A fitted model's guesses for known or invented materials (not simulated directly):

amorphous Ta35Y33Si32 oxynitride with 23% N; ML-r²SCAN (remark: a learned potential made the glass); formation energy E_f: -2.75 eV/atom